Neural-network predictions for real and hypothetical materials

[ML-r2SCAN] Zr7GeN8 [Aem2]: mean linear CTE at 300 K = 7.1 ppm/°C
[ML-r2SCAN] K3NaO6Pt2 [No. 15]: mean linear CTE at 300 K = 14.1 ppm/°C